At the ML-r²SCAN+rVV10 with HSE06 band edges level, cubic yttrium phosphide (100) deposited on silica(100) [I-42d] (remark: this method failed a lab check) shows an electron injection barrier of 3.24 eV.
According to ML-r²SCAN+rVV10 with HSE06 band edges, fcc gold(100) deposited on hexagonal aluminum nitride (10-10) (remark: this method failed a lab check) has an electron injection barrier of 3.39 eV.
According to ML-r²SCAN+rVV10 with HSE06 band edges, tetragonal tungsten disilicide (001) deposited on cubic scandium nitride (100) (remark: this method failed a lab check) has an electron injection barrier of -0.06 eV.
At the ML-r²SCAN+rVV10 with HSE06 band edges level, fcc aluminum(100) deposited on palladium metaarsenate (210) [Pmna] (remark: this method failed a lab check) shows an electron injection barrier of 1.57 eV.
At the ML-r²SCAN+rVV10 with HSE06 band edges level, cubic scandium antimonide (100) deposited on cubic silicon(100) (remark: this method failed a lab check) shows an electron injection barrier of 0.47 eV.
According to ML-r²SCAN+rVV10 with HSE06 band edges, Cmcm VB(010) on Fm-3m AgBr(100) (remark: this method failed a lab check) has an electron injection barrier of 0.16 eV.
According to ML-r²SCAN+rVV10 with HSE06 band edges, Fm-3m LaS(100) on F-43m GaAs(100) (remark: this method failed a lab check) has an electron injection barrier of 0.61 eV.
According to ML-r²SCAN+rVV10 with HSE06 band edges, fcc aluminum(100) deposited on orthorhombic magnesium chloride (110), fit 3 (remark: this method failed a lab check) has an electron injection barrier of 2.58 eV.
At the ML-r²SCAN+rVV10 with HSE06 band edges level, rhombohedral trinickel diselenide (10-11) deposited on orthorhombic bismuth indate (110), fit 2 (remark: this method failed a lab check) shows an electron injection barrier of 1.66 eV.
At the ML-r²SCAN+rVV10 with HSE06 band edges level, hcp lutetium(0001) deposited on X1-La2SiO5(010) (remark: this method failed a lab check) shows an electron injection barrier of 1.36 eV.
At the ML-r²SCAN+rVV10 with HSE06 band edges level, hexagonal cobalt(0001) deposited on wurtz-stannite Cu2MgSiS4(110) (remark: this method failed a lab check) shows an electron injection barrier of 1.70 eV.
At the ML-r²SCAN+rVV10 with HSE06 band edges level, hexagonal tantalum diboride (0001) deposited on trigonal CaMg2Bi2(0001) (remark: this method failed a lab check) shows an electron injection barrier of 0.28 eV.